Machine-learning estimates, not calculations

1. zinc-blende GaAs, Fe_i defect immediately neighbouring substitutional In on the Ga site: ML-predicted HSE06 (remark: shallow levels aren't counted) ε(+1/0) referenced to the valence band edge 0.76 eV
2. rutile GeO2, Ni at a site normally held by Ge and one Ga atom in place of a host Ge atom on neighbouring sites: ML-HSE06 (remark: shallow levels aren't counted) ε(0/-1) measured down from the conduction band edge 3.04 eV
3. NiSi, Cd_Si with a neighbouring V_Si, orthorhombic: surrogate r2SCAN kinetic barrier to long-range diffusion 1.87 eV
4. β-Ga2O3, I substituting for O in the first coordination shell of the F interstitial: ML-predicted HSE06 binding energy with pair and constituents neutral 3.72 eV
5. wurtzite GaN, hafnium substituting for gallium next to a Zr_Ga substitution: surrogate HSE06 binding energy associated with Hf_Ga(+1) + Zr_Ga(+1) → Hf_Ga–Zr_Ga(+2) -0.38 eV
6. monoclinic ZrO2, one Y atom in place of a host Zr atom and an empty Zr lattice site on neighbouring sites: ML-HSE06 charge-conserving binding energy for Y_Zr(-1) + v_Zr(-4) → Y_Zr–v_Zr(-5) -0.5 eV
7. germanium, C_Ge-Sr_Ge complex: ML-HSE06 pair binding energy (C_Ge(0) + Sr_Ge(-1) → C_Ge–Sr_Ge(-1)) 1.17 eV
8. α-quartz SiO2 in P3221, complex of Al on the Si site and interstitial O: ML-estimated HSE06 binding energy (attraction positive) for Al_Si(0) + O_i(+1) → Al_Si–O_i(+1) 1.71 eV